Machine-learning estimates for materials that may not exist (not first-principles results):

cubic NaCl(100)/cubic SrS(100) stack
functional: ML-r2SCAN+rVV10 with HSE06 band edges
valence band offset E_v(NaCl) − E_v(SrS): -2.44 eV

cubic ZnSe(100)/trigonal Mg4Ta2O9(0001) stack
functional: ML-r2SCAN+rVV10 with HSE06 band edges
valence band offset E_v(ZnSe) − E_v(Mg4Ta2O9): 2.49 eV

tetragonal Cu2CdSnS4(001)/cubic PbSe(110) stack
functional: ML-r2SCAN+rVV10 with HSE06 band edges
valence band offset E_v(Cu2CdSnS4) − E_v(PbSe): -0.44 eV

high-temperature BaGeO3(001)/rhombohedral KErTe2(10-14) stack
functional: ML-r2SCAN+rVV10 with HSE06 band edges
remark: 4f levels left out
valence band offset E_v(BaGeO3) − E_v(KErTe2): -3.50 eV